# Learned estimates of DFT results

ML-r2SCAN+rVV10 gives LaAuPbTe3 (space group P21/m) a predicted aV (lowest direct gap) of 1.79 eV. ML-r2SCAN+rVV10 gives C10H10N2O2Se (space group Cc) a predicted aV (lowest direct gap) of 1.12 eV. ML-r2SCAN predicts that Cu2S (space group Cmc21) has a predicted aV (lowest direct gap) of -1.72 eV. ML-r2SCAN+U predicts that Ca2HfVO6 (space group P21/c) has a predicted aV (lowest direct gap) of 1.23 eV.